Estimated by a model fitted to DFT

surrogate r²SCAN+rVV10 gives tetragonal HfO2(100) on YNiSb(110) a work of separation of 2.01 J/m².
surrogate r²SCAN+rVV10 predicts that HfSiS(001) on bcc W(100) has a work of separation of 2.53 J/m².
surrogate r²SCAN+rVV10 gives Os(0001) on K2PdCl6(100) (remark: this method failed a lab check: work of separation) a work of separation of 0.51 J/m².
surrogate r²SCAN+rVV10 predicts that LaH2(110) on KCl(100) (remark: this method failed a lab check: work of separation) has a work of separation of 0.28 J/m².
surrogate r²SCAN+rVV10 gives AlP(110) on Cu2GeSe3(010) a work of separation of 1.75 J/m².
surrogate r²SCAN+rVV10 predicts that InGaO3(0001) on AlO2H(100) has a work of separation of 0.66 J/m².
surrogate r²SCAN+rVV10 predicts that V5Si3(101) on Cu3Ge(100) has a work of separation of 3.21 J/m².
surrogate r²SCAN+rVV10 predicts that fcc Co(111) on PdS(001) (remark: this method failed a lab check: work of separation) has a work of separation of 2.6 J/m².
surrogate r²SCAN+rVV10 gives P6/mmm NdGa2(0001) on I-42d SiO2(110) (remark: this method failed a lab check: work of separation) a work of separation of 2.63 J/m².
surrogate r²SCAN+rVV10 gives the interface between Re(0001) and PbO(001) (remark: this method failed a lab check: a work of adhesion's change between two substrates) a work of separation of 0.86 J/m².
surrogate r²SCAN+rVV10 gives Co2B(101) on Nb2B3(010) a work of separation of 4.92 J/m².
surrogate r²SCAN+rVV10 predicts that Fm-3m Pt(110) on R-3m RbHoSe2(10-14) (remark: this method failed a lab check: work of separation) has a work of separation of 1.7 J/m².
surrogate r²SCAN+rVV10 predicts that InGaO3(0001) on Ba3MgNb2O9(0001) has a work of separation of 1.11 J/m².
surrogate r²SCAN+rVV10 predicts that Pm-3m BaSnO3(110) on R-3m NaTmS2(10-14) has a work of separation of 0.89 J/m².
surrogate r²SCAN+rVV10 gives Ir2Si(100) on MgBr2(0001) (remark: this method failed a lab check: work of separation) a work of separation of 0.39 J/m².
surrogate r²SCAN+rVV10 gives CoSi2(111) on SeO2(100) (remark: this method failed a lab check: work of separation) a work of separation of 0.86 J/m².
surrogate r²SCAN+rVV10 gives Pd3B(001) on Ir2Si(001) a work of separation of 3.8 J/m².
surrogate r²SCAN+rVV10 gives Fm-3m Au(111) on C2/m SrBi2O4(100) (remark: this method failed a lab check: work of separation) a work of separation of 0.55 J/m².
surrogate r²SCAN+rVV10 predicts that KYS2(10-14) on tetragonal BaTiO3(210) has a work of separation of 1.43 J/m².
surrogate r²SCAN+rVV10 gives CuS(0001) on MoB(001) a work of separation of 2.37 J/m².
surrogate r²SCAN+rVV10 gives hexagonal C(0001) on LaBO3(100) (remark: this method failed a lab check: work of separation) a work of separation of 0.33 J/m².
surrogate r²SCAN+rVV10 predicts that the interface between Rh(001) and LiCl(110) (remark: this method failed a lab check: a work of adhesion's change between two substrates) has a work of separation of 0.77 J/m².
surrogate r²SCAN+rVV10 predicts that LaPd3(110) on YIr2(110) has a work of separation of 3.66 J/m².
surrogate r²SCAN+rVV10 gives NbAs2(10-1) on NaInS2(10-14) (remark: this method failed a lab check: work of separation) a work of separation of 0.44 J/m².